A machine-learned model estimated all of the following values to approximate the stated functional; they are not calculations or measurements. Some random noise has been added.

The surrogate r2SCAN data give the segregation energy per dopant atom for substitutional P on the Si site located at the SiGe(001)/Sr5Si3 (relaxed from COD 8101453) boundary (remark: an idealized interface) as -1.93 eV.
Surrogate r2SCAN best-site segregation energy (interface minus semiconductor interior) for interstitial Zr at the W/Ge(111) interface (remark: an idealized interface): about -3.5 eV.
Entry for the interface between Nb(110) and HfSi(210) (FeB structure) containing 1/4 ML of C (remark: this method has passed no lab check, and failed one on pairs that react): surrogate r2SCAN+rVV10 relaxed separation work (lower of the values for leaving the impurity on the film or on the substrate) = 3.8 J/m2.
For the segregation energy (best interface site versus semiconductor bulk, negative values favour pile-up) of the Na_i defect in the interfacial region of amorphous Ga0.7La0.3O1.5/Si(001) (remark: an idealized interface; a learned potential made the glass), surrogate r2SCAN yields about -3.7 eV.
The full dissociation energy (cost of separating the cluster into a vacancy and individual dopants, all neutral) that surrogate HSE06 assigns to a vacancy decorated with two Bi and two In on adjacent substitutional sites in Si is 6.9 eV.
The relaxed separation work obtained with surrogate r2SCAN+rVV10 for a layer of Ga(010) on a substrate of Sr-ended SrVO3(001) (cubic perovskite structure) with B at 5.5 atoms per nm² sandwiched between them (remark: this method has passed no lab check, and failed one on pairs that react) is about 1.53 J/m².
Result for the PdGa5 (relaxed from COD 1522867)/Si(110) heterointerface hosting Na at an interstitial site (remark: an idealized interface), surrogate r2SCAN level, segregation energy per dopant atom: -1.55 eV.
Our surrogate HSE06 estimate of the complex binding energy (sum of the two neutral formation energies minus that of the neutral pair) for the nearest-neighbour pair of substitutional Nb on the Ge site and Te at a site normally held by Ge in Ge (Fd-3m) is about 1.52 eV.
The table lists the surrogate HSE06 defect-pair binding energy (all species neutral, positive for attraction) for a defect pair in Si (Fd-3m) with Se substituting for Si next to Ru occupying one Si site as 1.9 eV.
In this work, the segregation energy per atom (most stable interface position minus a position inside the semiconductor) for an interstitial Ni atom at the interface of Ge(110) with an overlayer of CoSi2 (remark: an idealized interface) at the surrogate r2SCAN level is -1.7 eV.
Question: For the Ru-on-Ge substitution in the first coordination shell of the C interstitial in SiGe, what is the neutral-pair binding energy in surrogate HSE06? Answer: 1.3 eV.
